formula, space group, case, functional, remark, result
BeMg₂O₃, "Pnma, no. 62", "missing Be atom (V(Be)), at the chemical potential limit most favorable to the defect", ML-r2SCAN with HSE06 band edges, further charges may be stable, formation energy for EF in the middle of the band gap 0.21 eV
Cd₂O₈Sn₃, "C2/m, no. 12", "missing O atom (V(O)), at the chemical potential limit most favorable to the defect", ML-r2SCAN with HSE06 band edges, further charges may be stable, formation energy for EF in the middle of the band gap -0.36 eV
Sb₃ScTe₆, "R3̄m, no. 166", Hg substituting for Sb (Hg(Sb)), "an ML model of the study of a defect (r2SCAN+rVV10, against HSE06's band edges)", further charges may be stable, ΔEf of the defect at midgap under optimal growth conditions for its formation 0.10 eV
Be₃CdSe₄, "I4̄2m, no. 121", As substituting for Se (As(Se)), "an ML model of the study of a defect (r2SCAN+rVV10, against HSE06's band edges, with one trapped carrier's self-interaction removed)", further charges may be stable, ΔEf of the defect at midgap under optimal growth conditions for its formation 0.43 eV
ordered CaSe₀.₂S₀.₈, "C2/m, no. 12", "N substituting for Se (N(Se)), at the chemical potential limit most favorable to the defect", ML-r2SCAN with HSE06 band edges, further charges may be stable, formation energy for EF in the middle of the band gap 1.33 eV
yttrium mononitride, "Fm3̄m, no. 225", "H in an interstitial position (Hᵢ), at the chemical potential limit most favorable to the defect", ML-r2SCAN with HSE06 band edges, further charges may be stable, formation energy for EF in the middle of the band gap 0.46 eV
Bi2O2Te, I4/mmm, As on O's site, "an ML model of the study of a defect (r2SCAN, against HSE06's band edges)", further charges may be stable, ΔEf of the defect at midgap under optimal growth conditions for its formation 3.66 eV
Ag₂HgS₄Si, "Pmn2₁, no. 31", "Sr substituting for Ag (Sr(Ag)), at the chemical potential limit most favorable to the defect", ML-r2SCAN with HSE06 band edges, further charges may be stable, formation energy for EF in the middle of the band gap 0.86 eV
CsFrHf₃O₁₃Ti₃, "C2/m, no. 12", "O on the Ti site (O(Ti)), at the chemical potential limit most favorable to the defect", ML-r2SCAN with HSE06 band edges, further charges may be stable, formation energy for EF in the middle of the band gap 4.33 eV
wurtzite-derived N₄WZn₃, -, Re substituting for W (Re(W)), "an ML model of the study of a defect (r2SCAN, against HSE06's band edges)", further charges may be stable, ΔEf of the defect at midgap under optimal growth conditions for its formation 1.20 eV
aluminum monosulfide, "R3m, no. 160", Co in an interstitial position (Coᵢ), "an ML model of the study of a defect (r2SCAN+rVV10, against HSE06's band edges)", further charges may be stable, ΔEf of the defect at midgap under optimal growth conditions for its formation 1.69 eV
ScVO4, Cmcm, "N on O's site, in the growth that favours it most", ML-r2SCAN with HSE06 band edges, further charges may be stable, formation energy for EF in the middle of the band gap 3.67 eV
Ba4ScWReO12, R3m, "La on Ba's site, in the growth that favours it most", ML-r2SCAN with HSE06 band edges, further charges may be stable, formation energy for EF in the middle of the band gap -1.09 eV
O₁₉Pr₄S₂Sn₉Zr₃, "P2₁, no. 4", H in an interstitial position (Hᵢ), "an ML model of the study of a defect (r2SCAN, against HSE06's band edges)", further charges may be stable, ΔEf of the defect at midgap under optimal growth conditions for its formation 0.91 eV
zinc metastannate, "R3c, no. 161", "Sb substituting for Sn (Sb(Sn)), at the chemical potential limit most favorable to the defect", ML-r2SCAN with HSE06 band edges, further charges may be stable, formation energy for EF in the middle of the band gap -1.49 eV
silver indium tungstate, "P2/c, no. 13", "N substituting for O (N(O)), at the chemical potential limit most favorable to the defect", ML-r2SCAN with HSE06 band edges, further charges may be stable, formation energy for EF in the middle of the band gap 3.55 eV